Surrogate-model predictions

{"compound": "Fm-3m LaSe(100) on P6/mmm ZrB2(0001)", "method": "ML-estimated r2SCAN+rVV10", "work of separation [J/m²]": 2.7}
{"compound": "In(001) (I4/mmm) grown on Hf5Ge3(0001) (P63/mcm)", "method": "ML-estimated r2SCAN+rVV10", "work of separation [J/m²]": 2.4}
{"compound": "ZrSi2(001) (Cmcm) grown on Rb2SnCl6(100) (Fm-3m)", "method": "ML-estimated r2SCAN+rVV10", "remark": "this method failed a lab check: work of separation", "work of separation [J/m²]": 0.5}
{"compound": "HoRh(110) (Pm-3m) grown on LaAlO3(110) (Pm-3m)", "method": "ML-estimated r2SCAN+rVV10", "remark": "this method failed a lab check: work of separation", "work of separation [J/m²]": 1.8}
{"compound": "Ta2C(0001) (P-3m1) grown on TaTe2(20-1) (C2/m)", "method": "ML-estimated r2SCAN+rVV10", "work of separation [J/m²]": 1.8}
{"compound": "Fm-3m Rh2P(110) on P-4m2 AlGaAs2(112) [zincblende (110)]", "method": "ML-estimated r2SCAN+rVV10", "remark": "this method failed a lab check: work of separation", "work of separation [J/m²]": 2.2}
{"compound": "I4/mcm Pt3Ge(112) on P63/mcm Zr5Si3(10-10)", "method": "ML-estimated r2SCAN+rVV10", "work of separation [J/m²]": 4.8}
{"compound": "Lu(10-10) (P63/mmc) grown on Nb6C5(11-1) (C2/m)", "method": "ML-estimated r2SCAN+rVV10", "work of separation [J/m²]": 4.2}
{"compound": "LaCuO3(10-14) (R-3c) grown on LuRh2(110) (Fd-3m)", "method": "ML-estimated r2SCAN+rVV10", "work of separation [J/m²]": 4.8}
{"compound": "PdF4(100) (Fdd2) grown on LiRhO2(10-14) (R-3m)", "method": "ML-estimated r2SCAN+rVV10", "work of separation [J/m²]": 3}
{"compound": "Cu3Al(021) (Pmmn) grown on Ti3AlN(100) (Pm-3m)", "method": "ML-estimated r2SCAN+rVV10", "work of separation [J/m²]": 3}
{"compound": "ErMg(100) (Pm-3m) grown on LiF(100) (Fm-3m)", "method": "ML-estimated r2SCAN+rVV10", "remark": "this method failed a lab check: work of separation", "work of separation [J/m²]": 0.5}
{"compound": "Pd(001) bonded to Pd2Si(11−21)", "method": "ML-estimated r2SCAN+rVV10", "remark": "this method has passed no lab check, and failed one on pairs that react", "work of separation [J/m²]": 3.6}
{"compound": "Li(110) bonded to V2C(110)", "method": "ML-estimated r2SCAN+rVV10", "remark": "this method has passed no lab check, and failed one on pairs that react", "work of separation [J/m²]": 2.2}
{"compound": "Hf2Ge(101) (I4/mcm) grown on MgI2(0001) (P-3m1)", "method": "ML-estimated r2SCAN+rVV10", "remark": "this method failed a lab check: work of separation", "work of separation [J/m²]": 0.3}
{"compound": "GaN(110) (F-43m) grown on La2Si2O7(011) (P21/c)", "method": "ML-estimated r2SCAN+rVV10", "work of separation [J/m²]": 1}